# Surrogate-model predictions (not first-principles results)

Crystal & Space group & System & Theory & Remark & Result \\
\hline
Cr(110) on TiSi(001) (FeB structure) & - & - & ML-r2SCAN+rVV10 & this method failed a lab check & work of separation 3.57 J/m² \\
non-crystalline Ge$_{24}$Sb$_8$Te$_{56}$Se$_{12}$ & - & - & an ML model of a learned potential & - & density 5.27 g/cm³ \\
CuGeMn$_2$S$_4$ & I$\bar{4}$2m & T = 300 K & ML-DFT (r2SCAN) & - & isotopically pure lattice thermal conductivity 2.69 W/(m K) \\
BL BiTeO$_4$(OH) & - & - & ML-r2SCAN+rVV10 & this method failed a lab check & work of separation 0.431 J/m² \\
P$_2$S$_6$Zn & C2/c & As$_\text{S}$ & ML-hybrid DFT (HSE06) & further charges may be stable & transition level above valence band (+1/0) 0.63 eV \\
LiLa2YTa2O8F4 & C2/c & I on O's site, in the growth that favours it most & ML-r2SCAN with HSE06 band edges & further charges may be stable & formation energy with Fermi level in mid gap 1.66 eV \\
Ca$_9$N$_{19}$Ta$_2$W$_7$ & P$\bar{4}$2m & - & ML-DFT (r2SCAN) & - & resistivity at 300 K 60 μΩ cm \\
HoNpO$_4$ & C2/c & - & ML-GW (G₀W₀@r2SCAN) & 4f levels left out & predicted band gap 2.12 eV \\